Surrogate-model predictions

estimated r²SCAN predicts that Mo migration by the interstitial mechanism in AlN [P63mc] (wurtzite, charge +3) has a migration barrier of 2.1 eV.